# Machine-learning estimates

When Rb2AuGaH6 (space group Cm) is calculated with ML-r2SCAN, the modulus of rigidity is 5.4 GPa.
We ran ML-r2SCAN on a dilute Sn solute in Pt (space group Fm-3m) and found that its ΔH<sub>sol</sub> (elemental solute reference) is -1.45 eV.